Estimates for ideal, clean interfaces

| formula | theory | remark | result |
|---|---|---|---|
| KF(100) [Fm-3m]/BaO(100) [Fm-3m] interface | estimated r²SCAN+rVV10 | - | work per unit area to separate the interface into two free surfaces 0.74 J/m2 |
| MgCl2(0001) [P-3m1]/SiC(100) [F-43m] interface | estimated r²SCAN+rVV10 | - | work per unit area to separate the interface into two free surfaces 0.25 J/m2 |
| Ag(100) [Fm-3m]/CuAu3(111) [Pm-3m] interface | estimated r²SCAN+rVV10 | - | work per unit area to separate the interface into two free surfaces 2.31 J/m2 |
| Ta2N(11-2-1) [P-31m]/SrAg5(10-10) [P6/mmm] interface | estimated r²SCAN+rVV10 | - | work per unit area to separate the interface into two free surfaces 2.27 J/m2 |
| Hf(0001) on TiSi2(111) (C49 structure) | estimated r²SCAN+rVV10 | this method has passed no lab check, and failed one on pairs that react | reversible work per unit area to separate the interface into two free surfaces 3.79 J/m2 |
| Be(0001) [P6_3/mmc]/FeSn(0001) [P6/mmm] interface | estimated r²SCAN+rVV10 | - | work per unit area to separate the interface into two free surfaces 3.58 J/m2 |
| Fm-3m Co2FeAl(110) on Pnnm Pd2B(010) | estimated r²SCAN+rVV10 | - | work per unit area to separate the interface into two free surfaces 3.46 J/m2 |
| La(0001) [P6_3/mmc]/BaTiO3(010) [Amm2] interface | estimated r²SCAN+rVV10 | this method failed a lab check: work of separation | work per unit area to separate the interface into two free surfaces 1.88 J/m2 |
| Ru(10-10) [P6_3/mmc]/TaRu(111) [P4/mmm] interface | estimated r²SCAN+rVV10 | - | work per unit area to separate the interface into two free surfaces 5.27 J/m2 |
| Pm-3n W(100) on R-3m BaTiF6(10-10) | estimated r²SCAN+rVV10 | this method failed a lab check: work of separation | work per unit area to separate the interface into two free surfaces 0.83 J/m2 |
| P63/mmc Lu(0001) on Cmcm VB(010) | estimated r²SCAN+rVV10 | - | work per unit area to separate the interface into two free surfaces 3.94 J/m2 |
| P-3m1 Ti2O(0001) on Pm-3m Ti3AlN(111) | estimated r²SCAN+rVV10 | - | work per unit area to separate the interface into two free surfaces 5.21 J/m2 |